Neural-network predictions for real and hypothetical materials:

La9MgSc2Ir3Au (No. 129)
functional: ML-r²SCAN
bare plasma frequency ω_pl: 2.20 eV

Ba2Sc4Ga5Pd2Pt3 (No. 99)
functional: ML-r²SCAN
bare plasma frequency ω_pl: 3.27 eV

Sr2Au4Zn3Ge (No. 115)
functional: ML-r²SCAN
bare plasma frequency ω_pl: 4.30 eV

Sc10Fe3Te3 (No. 189)
functional: ML-r²SCAN
bare plasma frequency ω_pl: 1.46 eV

Sr4Sn2N (I41/amd)
functional: ML-r²SCAN, from the Fermi surface
average plasma frequency: 1.78 eV

LaCu3B4Ir4 (No. 123)
functional: ML-r²SCAN
bare plasma frequency ω_pl: 3.70 eV

Gd2Y14In8Ir7Ru2 (No. 147)
functional: ML-r²SCAN
bare plasma frequency ω_pl: 2.34 eV

CaAg4Al (No. 65)
functional: ML-r²SCAN
bare plasma frequency ω_pl: 6.46 eV

Sc2MnInC (No. 123)
functional: ML-r²SCAN
bare plasma frequency ω_pl: 2.66 eV

Y2Sr3Cu2 (No. 12)
functional: ML-r²SCAN
bare plasma frequency ω_pl: 2.17 eV

La2PSiGe4 (No. 38)
functional: ML-r²SCAN
bare plasma frequency ω_pl: 4.41 eV

Ti5C4N (No. 166)
functional: ML-r²SCAN
bare plasma frequency ω_pl: 4.21 eV

Sr6AgSi (I4/mmm)
functional: ML-r²SCAN
bare plasma frequency ω_pl: 2.33 eV

ScZr2Pt2 (I4/mmm)
functional: ML-r²SCAN
bare plasma frequency ω_pl: 4.10 eV

GaIr3Zn2 (No. 65)
functional: ML-r²SCAN
bare plasma frequency ω_pl: 6.84 eV

YMnPd6 (No. 123)
functional: ML-r²SCAN
bare plasma frequency ω_pl: 4.02 eV

ZnLa3In (P-1)
functional: ML-r²SCAN
bare plasma frequency ω_pl: 2.11 eV

SrLaTe2Al4 (No. 38)
functional: ML-r²SCAN
bare plasma frequency ω_pl: 2.67 eV

HfZr3Al4Co4Ir4 (No. 38)
functional: ML-r²SCAN
bare plasma frequency ω_pl: 2.63 eV

La4Cu7Sc6 (No. 123)
functional: ML-r²SCAN
bare plasma frequency ω_pl: 3.32 eV

Hf6C (No. 162)
functional: ML-r²SCAN
bare plasma frequency ω_pl: 2.51 eV

Mn2Pt9La (P4/mmm)
functional: ML-r²SCAN
bare plasma frequency ω_pl: 3.99 eV

ScTa3MnGe7 (No. 139)
functional: ML-r²SCAN
bare plasma frequency ω_pl: 2.87 eV

Sc4PtSb3 (No. 123)
functional: ML-r²SCAN
bare plasma frequency ω_pl: 3.25 eV

Pr6Po3Bi4As3P4 (No. 156)
functional: ML-r²SCAN+rVV10
bare plasma frequency ω_pl: 2.88 eV

ZnGaHg4Pd2 (No. 25)
functional: ML-r²SCAN
bare plasma frequency ω_pl: 5.90 eV

Er5Ge3N (P63/mcm)
functional: ML-r²SCAN
plasma energy ħω_p (r2SCAN): 1.03 eV

Ca5Cu2Cl (I4/mcm)
functional: ML-r²SCAN
bare plasma frequency ω_pl: 2.59 eV

Sc5CuAg4 (No. 123)
functional: ML-r²SCAN
bare plasma frequency ω_pl: 4.98 eV

Ca4LaPm6Tl3Te8 (No. 157)
functional: ML-r²SCAN+rVV10
bare plasma frequency ω_pl: 1.53 eV

Ti3Mn2Ru (No. 115)
functional: ML-r²SCAN
bare plasma frequency ω_pl: 3.92 eV

Mg3Pt2Ge (No. 26)
functional: ML-r²SCAN
bare plasma frequency ω_pl: 4.49 eV